Machine-learning estimates, not calculations

MgAu(100) [Pm-3m]/V3Si(100) [Pm-3n]; estimated r2SCAN+rVV10; ideal work of separation 3.34 J m-2
Nb(110)/BaO-terminated cubic perovskite-structured BaSnO3(001) interface; estimated r2SCAN+rVV10 (remark: this method failed a lab check: a work of adhesion's change between two substrates); ideal work of separation 1.15 J m-2
Pm-3m ErMg(111) on I4/mcm RbN3(001); estimated r2SCAN+rVV10 (remark: this method failed a lab check: work of separation); ideal work of separation 1.52 J m-2
P-3m1 TiSe2(0001) on Pbam Pb3O4(110); estimated r2SCAN+rVV10 (remark: this method failed a lab check: work of separation); ideal work of separation 0.33 J m-2
AlAs(100) [F-43m]/SrO(100) [Fm-3m]; estimated r2SCAN+rVV10; ideal work of separation 1.22 J m-2
Pm-3m Ni3Si(111) on R-3 ZnTiO3(0001); estimated r2SCAN+rVV10 (remark: this method failed a lab check: work of separation); ideal work of separation 1.24 J m-2
Pm-3m ScPt3(111) on P6222 NbGe2(10-10); estimated r2SCAN+rVV10; ideal work of separation 3.2 J m-2
MgB2(0001) [P6/mmm]/LaS(100) [Fm-3m]; estimated r2SCAN+rVV10; ideal work of separation 2.7 J m-2
Cd(0001) [P63/mmc]/KAlF4(001) [P4/mbm]; estimated r2SCAN+rVV10 (remark: this method failed a lab check: work of separation); ideal work of separation 0.16 J m-2
Pnnm OsP2(010) on Fd-3m MgAl2O4(100); estimated r2SCAN+rVV10; ideal work of separation 1.24 J m-2
TiRe(100) [Pm-3m]/Sr4As2O(001) [I4/mmm]; estimated r2SCAN+rVV10 (remark: this method failed a lab check: work of separation); ideal work of separation 1.8 J m-2
HfGe2(021) [Cmcm]/Zr5Al3C(10-10) [P63/mcm]; estimated r2SCAN+rVV10; ideal work of separation 2.78 J m-2
Co2MnSn(110) [Fm-3m]/FeRh(110) [Pm-3m]; estimated r2SCAN+rVV10; ideal work of separation 4.04 J m-2
V3S(100) [I-42m]/LaOBr(001) [P4/nmm]; estimated r2SCAN+rVV10 (remark: this method failed a lab check: work of separation); ideal work of separation 0.78 J m-2
CaGa4O7(100) [C2/c]/Ga2O3(100) [C2/m]; estimated r2SCAN+rVV10; ideal work of separation 1.41 J m-2
P63/mmc Er(0001) on Pm-3m VRh3(111); estimated r2SCAN+rVV10; ideal work of separation 4.16 J m-2
Ca(001)/antifluorite-structured Na2O(111) interface; estimated r2SCAN+rVV10 (remark: this method failed a lab check: a work of adhesion's change between two substrates); ideal work of separation 0.42 J m-2
ZrAl3(101) [I4/mmm]/LiI(110) [Fm-3m]; estimated r2SCAN+rVV10 (remark: this method failed a lab check: work of separation); ideal work of separation 0.44 J m-2
PdTe(10-10) [P63/mmc]/PtGe(011) [Pnma]; estimated r2SCAN+rVV10; ideal work of separation 1.55 J m-2
ZnSiAs2(110) [I-42d]/Cu2SnS3(010) [Cc]; estimated r2SCAN+rVV10; ideal work of separation 1.65 J m-2
K2HgO2(001) [I4/mmm]/LaAlO3(110) [Pm-3m]; estimated r2SCAN+rVV10; ideal work of separation 0.34 J m-2
Pm-3m TiTc(111) on Pm-3m NbRh3(100); estimated r2SCAN+rVV10; ideal work of separation 4.66 J m-2
Cmmm BiTi8O7(010) on P4/mmm FePt(101); estimated r2SCAN+rVV10; ideal work of separation 2.9 J m-2
Ni3S2(10-11) [R32]/TiC(100) [Fm-3m]; estimated r2SCAN+rVV10; ideal work of separation 1.44 J m-2
Im-3m K(100) on Pm-3m K3OI(100); estimated r2SCAN+rVV10 (remark: this method failed a lab check: work of separation); ideal work of separation 0.41 J m-2
CoSi(100) [P213]/VP(10-10) [P63/mmc]; estimated r2SCAN+rVV10; ideal work of separation 2.82 J m-2
Er(0001) [P63/mmc]/NdTe(100) [Fm-3m]; estimated r2SCAN+rVV10; ideal work of separation 1.61 J m-2
Fd-3m HfMo2(100) on Pm-3m TmAu(100); estimated r2SCAN+rVV10; ideal work of separation 3.61 J m-2
RhTe(10-10) [P63/mmc]/LaZn(100) [Pm-3m]; estimated r2SCAN+rVV10; ideal work of separation 2.42 J m-2
Na2HgO2(001) [I4/mmm]/MnF2(110) [P42/mnm]; estimated r2SCAN+rVV10; ideal work of separation 0.6 J m-2
P6/mmm YSi2(10-10) on Fm-3m LaH2(110); estimated r2SCAN+rVV10; ideal work of separation 1.38 J m-2
Cmc21 Si2N2O(010) on P-3m1 SrMg2Sb2(10-11); estimated r2SCAN+rVV10; ideal work of separation 1.42 J m-2